A fitted model's guesses for known or invented materials (not simulated directly).

[ML-HSE] Ti3GeO8 in I-42m: static relative permittivity = 41.2